Neural-network predictions for materials that may not exist (not first-principles results).

rhombohedral intermetallic MgNi$_{3}$Rh$_{2}$(01$\bar{1}$5) surface (R3m) was studied in ML-r2SCAN, where its E$_{surf}$ equals 1.95 J/m2. amorphous Ge$_{3}$Te$_{84}$Se$_{13}$ (at.%) was studied in ML-r²SCAN+rVV10 (remark: a learned potential made the glass), where its mass density ρ$_{m}$ equals 5.57 g/cc. Within ML-G0W0 with spin-orbit coupling, trigonal GeSi$_{5}$ (P$\bar{3}$m1) is found to have a predicted band gap E$_{g}$ of 1.02 eV. monoclinic ordered Ti$_{0.125}$Hf$_{0.875}$O$_{2}$ (Pm) was studied in ML-r2SCAN, where its ion-clamped dielectric constant equals 4.84. Within ML-r²SCAN+rVV10 with HSE06 band edges, Co(0001) bonded to orthorhombic perovskite-structured SrHfO$_{3}$(001) is found to have an electron injection barrier of 1.97 eV. Zn in Ir at 500 K was studied in ML-r2SCAN, where its free energy of grain boundary segregation equals -0.32 eV. CuZn(110) bonded to Re-terminated rhenium diboride-structured ReB$_{2}$(0001) was studied in ML-r²SCAN+rVV10 (remark: this method failed a lab check), where its interface separation energy equals 3.89 J/m2. monolayer h-BN on Ru(11-20) was studied in ML-r²SCAN+rVV10, where its ideal work of separation (unrelaxed) equals 1.19 J/m2. Within ML-r2SCAN, Pd with Re in solid solution (600 K) is found to have a free energy of grain boundary segregation of -0.17 eV. Within ML-r2SCAN, the (110) surface of NiAgSb4 (P21/c) is found to have an E$_{surf}$ of 0.56 J/m2. Within ML-r²SCAN+rVV10, a bilayer of PdSO$_{3}$ (remark: this method failed a lab check) is found to have a separation energy per unit area of 0.309 J/m2. Within ML-HSE06, cubic tellurium trioxide (TeO$_{3}$) (Im$\bar{3}$) is found to have a predicted band gap E$_{g}$ of 2.76 eV. monoclinic intermetallic NiPd$_{4}$Au (C2/m) was studied in ML-HSE06, where its predicted band gap E$_{g}$ equals 0.00 eV. Within ML-r²SCAN with HSE06 band edges, Mn$_{5}$Ge$_{3}$ deposited on Si(111) (remark: this method failed a lab check) is found to have an electron injection barrier of 0.42 eV. Within ML-r²SCAN with HSE06's shift, amorphous Ga38Te42Se20 (remark: a learned potential made the glass; this method failed a lab check) is found to have a predicted Tauc gap energy E$_{T}$ of 1.10 eV. N migration by the vacancy mechanism in Mg8TiSn7N16 (Pmc21) (charge: -3, path: the easiest) was studied in ML-r²SCAN on a learned potential's paths, where its migration barrier E$_{m}$ equals 1.62 eV.